ML-r²SCAN predicts that a (101)-oriented Hf₄Ru₃Ir surface in I4/mmm has a workfunction of 3.72 eV. ML-r2SCAN+U predicts that Ge₂VO₆ in Cmmm has a formation energy of -2.09 eV/atom. ML-HSE gives BaAu₂AlSe₄ in I222 a predicted energy band gap of 0.00 eV. ML-r²SCAN gives Ba₃SrMo₄O₁₆ in P1 a predicted energy band gap of 4.48 eV. ML-r2SCAN+rVV10 predicts that Cu₂Ge₂CrTe₅ in P312 has a formation energy of -0.12 eV/atom. ML-r²SCAN gives a (20-1)-oriented Nb₅N₆ surface in C2/m an E_surf of 1.46 J/m2. ML-r²SCAN predicts that a (121)-oriented Hf₅VSi₄ surface in P4/m has an E_surf of 2.23 J/m2. ML-r2SCAN+rVV10 with HSE06 band edges predicts that a film of Cu (111) on Y₂Si₂O₇ (110) has a φ_Bn of 2.59 eV. ML-r2SCAN+rVV10 gives the (10-14) surface of Y2SnS in R-3m a workfunction of 3.74 eV. ML-r2SCAN+rVV10 predicts that a film of Ce (111) on baddeleyite-structured ZrO₂ (111) (remark: this method failed a lab check) has a work of separation of 1.74 J/m2. ML-HSE predicts that Br on O's site in K3(CO3)Br in R-3c (remark: further charges may be stable) has an E(0/-) - E_VBM of 3.30 eV. ML-r²SCAN gives a neutral vacancy on the zinc sublattice (V_Zn) in LaMgZn₂ in P6₃/mmc (Zn-rich) a formation energy E_f of 1.08 eV. ML-r²SCAN gives a neutral vacancy on the oxygen sublattice (V_O) in beryllia in P6₃mc (O-rich) a formation energy E_f of 8.26 eV. an ML model of a dielectric-dependent hybrid with spin–orbit coupling gives a Ba₀.₅Pb₀.₅TiO₃/SrSnO₃ heterostructure on BaTiO₃(001) (remark: this method failed a lab check) a band offset CBM(SrSnO₃) − CBM(Ba₀.₅Pb₀.₅TiO₃) of 0.32 eV. ML-r²SCAN gives the (001) surface of Zn3FeSn4P16O48 in P2 a valence band maximum below the vacuum level of 5.03 eV. ML-r2SCAN+rVV10 with HSE06 band edges predicts that the NbN (100)–single-layer BiOI interface (remark: this method failed a lab check) has a φ_Bn of -0.77 eV. ML-HSEsol predicts that CdAlSiSb₃ in C222₁ has an electronic contribution to the dielectric constant of 12.2. an ML model of a dielectric-dependent hybrid with spin–orbit coupling predicts that a KNbO₃/PbTiO₃ heterostructure on BiAl₀.₇₅Ga₀.₂₅O₃(001) (remark: this method failed a lab check) has a band offset CBM(PbTiO₃) − CBM(KNbO₃) of 0.65 eV. ML-r2SCAN, quasi-harmonic to first order gives C₅H₄INO in Pna2₁ an α_V/3 at room temperature (r2SCAN) of 22.3 ×10⁻⁶ K⁻¹. ML-HSE gives Ag₁₅BAl₁₆O₃₂ in P2 a predicted energy band gap of 1.83 eV. ML-r²SCAN predicts that La₂PtIn₈ in Pca2₁ has an unscreened plasma frequency of 3.51 eV. ML-r²SCAN gives CaPtBi in C2 an intrinsic resistivity at 300 K of 70 micro-ohm cm. ML-HSE predicts that oxygen incorporated on the tellurium sublattice (O_Te) in ordered CdTe₀.₇₅S₀.₂₅ in Pmm2 (remark: further charges may be stable) has an E(+/0) - E_VBM of 0.01 eV. ML-r²SCAN gives a (100)-oriented CaSrAgSi₃ surface in Fmmm an E_surf of 1.10 J/m2.